Surrogate-model predictions

| Compound | Functional | Remark | Ideal work of separation [J/m2] |
|---|---|---|---|
| cobalt chromite (100) (Fd$\bar{3}$m) with a CZTSe(100) (I$\bar{4}$) overlayer | surrogate r2SCAN+rVV10 | - | 1.3 |
| lanthanum gallate (100) (Pnma) with a Zr$_3$Si(110) (P4$_2$/n) overlayer | surrogate r2SCAN+rVV10 | this method failed a lab check: work of separation | 3.41 |
| barium fluoride (110) (Fm$\bar{3}$m) with a Mg$_3$NF$_3$(100) (Pm$\bar{3}$m) overlayer | surrogate r2SCAN+rVV10 | - | 1.13 |
| iron(II,III) oxide (110) (Fd$\bar{3}$m) with a FeCo(110) (Pm$\bar{3}$m) overlayer | surrogate r2SCAN+rVV10 | - | 2.94 |
| LaZn(110) (Pm$\bar{3}$m) with a niobium nitride (10$\bar{1}$0) (P$\bar{6}$m2) overlayer | surrogate r2SCAN+rVV10 | - | 2.67 |
| NbIr$_3$(111) (Pm$\bar{3}$m) with a platinum(111) (Fm$\bar{3}$m) overlayer | surrogate r2SCAN+rVV10 | - | 5.27 |
| P4/nbm BaAl2Te4(100) on I4/mmm Rb2CaH4(001) | surrogate r2SCAN+rVV10 | - | 0.12 |
| terbium monotelluride (100) (Fm$\bar{3}$m) with an indium(101) (I4/mmm) overlayer | surrogate r2SCAN+rVV10 | - | 0.83 |
| zinc gallium telluride (100) (I$\bar{4}$) with an YPd$_3$(110) (Pm$\bar{3}$m) overlayer | surrogate r2SCAN+rVV10 | this method failed a lab check: work of separation | 1.8 |
| P4/mmm MnPt(110) on Pmn21 AgCu2PS4(010) | surrogate r2SCAN+rVV10 | this method failed a lab check: work of separation | 1.62 |
| calcium stannate (0001) (R$\bar{3}$) with a tantalum disilicide (0001) (P6$_4$22) overlayer | surrogate r2SCAN+rVV10 | this method failed a lab check: work of separation | 0.76 |
| platinum(001)/C-terminated Ti$_3$AlC(001) stack | surrogate r2SCAN+rVV10 | this method has passed no lab check, and failed one on pairs that react | 4.78 |
| silver oxide (110) (Pn$\bar{3}$m) with a Pt$_2$Ge(10$\bar{1}$0) (P$\bar{6}$2m) overlayer | surrogate r2SCAN+rVV10 | this method failed a lab check: work of separation | 2.22 |
| iron(110)/corundum-structured gallium oxide (0001) stack | surrogate r2SCAN+rVV10 | this method failed a lab check: a work of adhesion's change between two substrates | 1.88 |
| Fd-3m C(111) on P-3m1 BaMg2As2(10-11) | surrogate r2SCAN+rVV10 | - | 1.3 |
| lanthanum oxyfluoride (101) (P4/nmm) with an aluminum(100) (Fm$\bar{3}$m) overlayer | surrogate r2SCAN+rVV10 | this method failed a lab check: work of separation | 0.82 |
| P63/mmc Na3P(10-10) on R-3m CdCl2(0001) | surrogate r2SCAN+rVV10 | - | 0.25 |
| boron nitride (110) (F$\bar{4}$3m) with a molybdenum phosphide (10$\bar{1}$1) (P$\bar{6}$m2) overlayer | surrogate r2SCAN+rVV10 | this method failed a lab check: work of separation | 1.72 |
| cesium(100) (Im$\bar{3}$m) with an iridium oxide (110) (P4$_2$/mnm) overlayer | surrogate r2SCAN+rVV10 | - | 1.94 |
| RbErO$_2$(0001) (R$\bar{3}$m) with a beryllium(0001) (P6$_3$/mmc) overlayer | surrogate r2SCAN+rVV10 | this method failed a lab check: work of separation | 0.42 |
| indium niobate (11$\bar{1}$) (P2/c) with a SmRh(100) (Pm$\bar{3}$m) overlayer | surrogate r2SCAN+rVV10 | this method failed a lab check: work of separation | 2.84 |
| MgCu$_2$(111) (Fd$\bar{3}$m) with a beryllium(0001) (P6$_3$/mmc) overlayer | surrogate r2SCAN+rVV10 | - | 3.28 |
| Fm-3m Pt(100) on P4/nmm ZrS(001) | surrogate r2SCAN+rVV10 | - | 2.51 |
| CoGa$_3$(111) (P4$_2$/mnm) with a ZrNi$_3$(0001) (P6$_3$/mmc) overlayer | surrogate r2SCAN+rVV10 | - | 3.2 |